(013)-oriented orthorhombic B2 O6 Ra3 surface in Pnnm / ML-DFT-r2SCAN / ionization energy 3.7 eV
monoclinic Cu2 S3 Sb1 Si1 Te1 in Cm, V<sub>Cu</sub> defect / ML-r²SCAN with HSE06 band edges (remark: further charges may be stable) / acceptor ionization energy (0/1-) 0.0 eV
orthorhombic CaCl<sub>2</sub>(010)/tetragonal InGaAs<sub>2</sub>(001) [zincblende (100)] interface / ML-r²SCAN+rVV10 (remark: this method failed a lab check) / work of separation (WoS) 0.4 J/m^2
V<sub>2</sub>C(110)/Be(0001) interface / ML-r²SCAN+rVV10 (remark: this method failed a lab check) / interfacial cleavage energy 3.8 J/m^2
AlAs/Al<sub>0.625</sub>Ga<sub>0.375</sub>As heterostructure, pseudomorphic on AlP<sub>0.8125</sub>Sb<sub>0.1875</sub>(001) / ML-HSE06 + spin-orbit coupling (remark: this method failed a lab check) / conduction band step from the first layer to the second layer 0.2 eV
Th4Ni2C5 in Pmmm / ML-DFT-r2SCAN / enthalpy of formation -0.4 eV/atom
tetragonal In2 Sc1 Si1 in P4/mmm / ML-DFT-r2SCAN / enthalpy of formation -0.3 eV/atom
tetragonal Cu1 Dy2 Ge2 in P4/mbm / ML-DFT-r2SCAN / electron-phonon resistivity at 300 K 47 μΩ cm